Values estimated by a neural network for possibly hypothetical materials (not simulated directly):

We ran ML-r²SCAN on Ca2LuIn8Si3Ni6Pd2 (space group P-3m1) and found that its V/N is 18.3 A^3/atom.

When YZnGa3 (space group I-4m2, tetragonal) is calculated with ML-r²SCAN, the V/N is 18.4 A^3/atom.